{"compound": "Ca3PN", "space_group": "Cmcm", "system": "(010)-oriented surface", "method": "ML-r²SCAN", "surface energy [J/m²]": 0.82}